Machine-learning estimates, not calculations

Formula  Functional  Remark  Work of separation [J/m²]
hexagonal AuSn(10-11) on orthorhombic SnS(100)  surrogate r2SCAN+rVV10  this method failed a lab check: work of separation  0.63